Surrogate-model predictions:

ML-DFT (r2SCAN) gives amorphous Al2O3 with a Hf3Be overlayer (remark: a learned potential made the glass; this method failed a lab check) an EWF of 3.7 eV.
ML-DFT (r2SCAN) gives amorphous HfO2 with a Bi3Pd overlayer, with 4.5 interfacial O atoms per nm² (remark: a learned potential made the glass; this method failed a lab check) an EWF of 5.1 eV.
ML-DFT (r2SCAN) predicts that amorphous ZrO2 with an AuGa overlayer (remark: a learned potential made the glass; this method failed a lab check) has an EWF of 4.1 eV.
ML-DFT (r2SCAN) gives amorphous HfSiO4 with a W3Be overlayer (remark: a learned potential made the glass; this method failed a lab check) an EWF of 4.2 eV.
ML-DFT (r2SCAN) gives largely disordered Al3Cr on amorphous ZrO2 with 4.5 O/nm² between them (remark: a learned potential made the glass; this method failed a lab check) an EWF of 3.6 eV.
ML-DFT (r2SCAN) gives amorphous HfO2 with a largely disordered LaRe overlayer, with 2 interfacial O atoms per nm² (remark: a learned potential made the glass; this method failed a lab check) an EWF of 3.3 eV.
ML-DFT (r2SCAN) predicts that amorphous Al2O3 with a SbIn overlayer (remark: a learned potential made the glass; this method failed a lab check) has an EWF of 4.2 eV.
ML-DFT (r2SCAN) gives amorphous Al2O3 with a crystalline HfN overlayer, with 4.5 interfacial O atoms per nm² (remark: a learned potential made the glass; this method failed a lab check) an EWF of 4.0 eV.